Estimates, from a fitted model

# ML-estimated Debye temperature θ_D [K]
Mg₃Sb₀.₂₄₈₇As₀.₂₄₈₇Bi₁.₄₉₂₅Te₀.₀₁ = 191
Ag(PtSe)₂ = 181
HfRu₂ = 311
CSTa₂ = 358